Estimated by a model fitted to DFT

The As_Hf-Mg_Hf complex in monoclinic HfO2 was studied in ML-HSE06, where its complex binding energy, As_Hf(+1) + Mg_Hf(0) → As_Hf–Mg_Hf(+1) equals 0.71 eV.

Mg in place of one In atom beside substitutional Ca on the Ga sublattice in crystalline InGaZnO4, with Ga and Zn ordered in rows was studied in ML-estimated HSE06, where its binding energy (positive if they attract) (Ca_Ga(0) + Mg_In(-1) → Ca_Ga–Mg_In(-1)) equals 0.27 eV.

Substitutional phosphorus on the aluminum sublattice beside a chlorine atom occupying an oxygen site in α-Al2O3 (R-3c) was studied in ML-predicted HSE06, where its reaction energy gain for Cl_O(+1) + P_Al(0) → Cl_O–P_Al(+1) equals 0.77 eV.

The B-on-W substitution adjacent to one Mo atom in place of a host W atom in 2H-WS2 (P63/mmc) was studied in ML-HSE06, where its binding energy (positive if they attract) (B_W(-2) + Mo_W(0) → B_W–Mo_W(-2)) equals -0.07 eV.

Within surrogate HSE06, the nearest-neighbour configuration of Ti substituting for Al and Ta on the Al sublattice in 2H-AlN is found to have a binding energy for Ta_Al(0) + Ti_Al(0) → Ta_Al–Ti_Al(0) of 0.85 eV.

Within estimated HSE06, a vacant N site next to a C atom at an interstitial site in wurtzite GaN is found to have a binding energy when E_F lies at the valence band's top of -0.27 eV.

A complex of Re in place of one Si atom and Sn at a Si site in beta-Si3N4 (P63/m) was studied in ML-HSE06, where its binding energy when E_F lies at the conduction band's bottom equals -1.18 eV.

Within estimated HSE06, Ca replacing a B atom next to a Be interstitial in bulk hexagonal BN is found to have a pair binding energy for a Fermi level at the valence band's top of 1.13 eV.